# Learned estimates of DFT results (not calculations)

MnRbF<sub>4</sub> in No. 14 by ML-r2SCAN+U (remark: without LO-TO splitting) -> highest zone-center phonon frequency 622 cm-1
BeK<sub>2</sub>Fr<sub>6</sub>F<sub>10</sub> in No. 87 by ML-r²SCAN -> shear modulus 10.6 GPa
Ni<sub>2</sub>Mn<sub>8</sub>V<sub>9</sub>(10-10) surface in No. 146 by ML-r²SCAN -> surface energy 2.38 J/m2
NiAl/CdTe (110) by ML-r²SCAN -> interface energy 1.34 J/m²
W<sub>2</sub>AsSe in No. 166, neutral vacant tungsten site, under tungsten-rich conditions by ML-r2SCAN+rVV10 -> formation energy 0.50 eV
Bi<sub>2</sub>Hg<sub>2</sub>PtIr in No. 2 by ML-r2SCAN+rVV10 -> predicted band gap 0.00 eV
CaH<sub>2</sub> in No. 189 by ML-r²SCAN -> mean electron effective mass 0.82 m_e
AgSO<sub>4</sub> in No. 82 by ML-r²SCAN -> static dielectric constant 10.4
SnMgAsP in No. 217 by ML-r2SCAN, quasi-harmonic to first order -> mean linear thermal expansion at 300 K by r2SCAN 4.6 10⁻⁶/K
bilayer of TiGeTe by ML-r2SCAN+rVV10 (remark: this method failed a lab check) -> work of separation 0.462 J/m²
a-B<sub>53</sub>Fe<sub>39</sub>Ti<sub>8</sub> by ML-r²SCAN (remark: a learned potential made the glass) -> formation energy -0.12 eV/atom
Nb<sub>2</sub>Se<sub>3</sub>/6H-SiC (000-1) by ML-r2SCAN with HSE06 band edges (remark: this method failed a lab check) -> electron barrier 1.57 eV